Surrogate-model predictions

1. fcc lead(111)/rhombohedral boron subphosphide (01-12) stack: ML-predicted r²SCAN+rVV10 (remark: this method failed a lab check: work of separation) work of separation 1.6 J/m²
2. trigonal thulium oxysulfide (01-11)/trigonal SrMg2N2(10-11) stack: ML-predicted r²SCAN+rVV10 work of separation 1.4 J/m²